{"compound": "HfCr3In6Pd13Au9", "space_group": "C2/m", "method": "ML-r2SCAN", "Poisson's ratio ν": 0.37}
{"compound": "SrYGaGeO6", "space_group": "Pmm2", "method": "ML-r2SCAN+rVV10", "κ_min [W m⁻¹ K⁻¹]": 1.7}
{"compound": "Be15In2Ge15N32", "space_group": "P1", "system": "N antisite on the Be site, growth conditions most conducive to defect formation", "method": "ML-r2SCAN with HSE06 band edges", "remark": "further charges may be stable", "defect formation energy at the valence band maximum (q = 0) [eV]": 6.8}
{"compound": "Sc2Ag2Ga", "space_group": "C2/m", "method": "ML-r2SCAN", "Debye-averaged speed of sound [km/s]": 2.4}
{"compound": "Na2Ni5Si4O14", "space_group": "P-1", "method": "ML-r2SCAN", "κ_min [W m⁻¹ K⁻¹]": 1.7}
{"compound": "Ba2Gd2P3Se3O9", "space_group": "P1", "system": "at T = 300 K", "method": "ML-r2SCAN", "Wigner coherence term as a percentage of total κL": 21}
{"compound": "Bi2Se2IBr", "space_group": "P3m1", "method": "ML-r2SCAN+rVV10 shifted to the HSE06 gap", "direct-transition absorption coefficient α(589 nm) [per μm]": 1}
{"compound": "TaMn2Al9", "space_group": "I422", "method": "ML-r2SCAN", "ρλ along the worst axis [×10⁻¹⁶ Ω m²]": 56}